Estimated by a model fitted to DFT

ML-predicted DFT-HSE06 gives a Ca–Sc defect pair (CaGe–ScGe) in argutite (germanium oxide) (remark: shallow levels aren't counted) a transition level ε(−/0) measured down from the CBM of 2.68 eV.
ML-predicted DFT-HSE06 gives an As–Y defect pair (AsSi–YSi) in diamond cubic elemental silicon [Fd-3m] (remark: shallow levels aren't counted) a transition level ε(0/+) measured down from the CBM of 0.99 eV.
ML-predicted DFT-HSE06 predicts that Bi on Si's site next to Mg on Ge's site in zinc-blende SiGe [F-43m] (an ordered alloy) (remark: shallow levels aren't counted) has a transition level ε(−/+) measured down from the CBM of 1.02 eV.
surrogate DFT-HSE06 gives an Au–Be defect pair (AuSi–BeSi) in 4H-carborundum (remark: shallow levels aren't counted) a transition level ε(3−/2−) measured down from the CBM of 1.32 eV.
ML-predicted DFT-HSE06 gives a Be–Zr defect pair (BeHf–ZrHf) in polar orthorhombic hafnium dioxide [Pca2_1] (remark: shallow levels aren't counted) a transition level ε(0/+) measured down from the CBM of 5.18 eV.
ML-predicted DFT-HSE06 predicts that a La–P defect pair (LaSi–PN) in disilicon dinitride oxide [Cmc2_1] (remark: shallow levels aren't counted) has a transition level ε(+/2+) measured down from the CBM of 5.7 eV.
ML-estimated DFT-HSE06 gives O on C's site next to Y on C's site in C [Fd-3m] (remark: shallow levels aren't counted) a transition level ε(2−/−) measured down from the CBM of 0.46 eV.
ML-DFT-HSE06 gives Na on Ga's site next to interstitial H in zinc-blende GaAs [F-43m] (remark: shallow levels aren't counted) a transition level ε(−/0) measured down from the CBM of 1.28 eV.